Estimates, from a fitted model

For each compound: ML-estimated thermal conductivity [W/(cm K)]; ML-estimated highest zone-center phonon frequency [cm^-1]
AlPd3 = 0.44 273
FeSb2Ru6 = 0.16 267
Gd2CCl = 0.09 381
Ca6AsCl9 = 0.013 284
Zr6PbI14 = 0.011 232
Co3Fe2O5 = 0.055 481
Ga2ZnSnSe6 = 0.015 282
HgMg3Te4 = 0.015 274
HfZn2Sb2 = 0.09 225
CoTi0.2SbZr0.8 = 0.12 270
Mn3Fe3P4 (I-43d, #220) = 0.054 435
LiBiI4 = 0.0039 221
B0.25Al0.75 (R-3m) = 1.1 653
Hg2AsO3F = 0.010 833
Ti(SeO4)2 = 0.029 1006
Zr2Ga6Se13 = 0.010 307
CrS3 = 0.052 511
Li6Hf3Te5O22 = 0.022 838
NbFe0.5Os0.5Sb = 0.09 264
Eu2Si2O7 (C2/m, #12) = 0.051 1001
Cu3Sn2O6 = 0.072 732
Mg2SnSe4 = 0.013 301
Ag3SnAs7 = 0.010 250
Sr0.12Ba2.88GeS5 = 0.009 421
Zn2SiPb3S7 = 0.0066 554
Cd0.8Sr0.2F2 = 0.015 391
InGeSe3 = 0.015 323
Zn0.65Be0.35Se = 0.057 502
RbAg5Te3 = 0.0019 165
Cs0.92Rb0.08Zn4As3 = 0.013 232
In1.83Ti1.17O4 = 0.025 708
ZnSnP1.32As0.68 = 0.035 343